Compound & Functional & Remark & Φ$_{Bn}$ [eV] \\
\hline
Ni$_5$Ga$_3$ deposited on O-terminated diamond(100) & ML-r2SCAN with HSE06 band edges & this method failed a lab check & 3.26 \\
PdSb2 on BP(001) & ML-r2SCAN with HSE06 band edges & this method failed a lab check & 1.20 \\
Rh$_2$Sn deposited on zinc telluride (110) & ML-r2SCAN with HSE06 band edges & this method failed a lab check & 1.22 \\
La3Sn7 on β-Ga2O3(100) & ML-r2SCAN with HSE06 band edges & this method failed a lab check & 0.24 \\
divanadium carbide deposited on gallium phosphide (100) & ML-r2SCAN with HSE06 band edges & this method failed a lab check & 1.12 \\
ZrPt$_3$ deposited on AlGaN$_2$(000$\bar{1}$) & ML-r2SCAN with HSE06 band edges & this method failed a lab check & 2.33 \\
VPd2 on AlN(0001) & ML-r2SCAN with HSE06 band edges & this method failed a lab check & 2.92 \\
lanthanum monoselenide deposited on aluminum nitride (0001) & ML-r2SCAN with HSE06 band edges & this method failed a lab check & 0.78 \\
hafnium disilicide deposited on H-terminated diamond(100) & ML-r2SCAN with HSE06 band edges & this method failed a lab check & 4.66 \\
tungsten mononitride deposited on SiGe(110) & ML-r2SCAN with HSE06 band edges & this method failed a lab check & 0.55 \\
ZrPd$_3$ deposited on silicon(111), with segregated Y & ML-r2SCAN with HSE06 band edges & this method failed a lab check & 0.47 \\
CrSi on AlN(0001) & ML-r2SCAN with HSE06 band edges & this method failed a lab check & 2.52 \\
platinum monogermanide deposited on aluminum nitride (0001) & ML-r2SCAN with HSE06 band edges & this method failed a lab check & 3.02 \\
nickel diarsenide deposited on silicon(111), with segregated Bi & ML-r2SCAN with HSE06 band edges & this method failed a lab check & 0.42 \\
BaSi$_6$ deposited on diamond(110) & ML-r2SCAN with HSE06 band edges & this method failed a lab check & 4.22 \\
Ta$_2$Co deposited on germanium(111) & ML-r2SCAN with HSE06 band edges & this method failed a lab check & 0.59 \\